According to ML-r2SCAN, melt-quenched amorphous Mo<sub>0.88</sub>B<sub>0.07</sub>Fe<sub>0.05</sub> (remark: a learned potential made the glass) has a mass density (ρ) of 9.6 g/cm^3.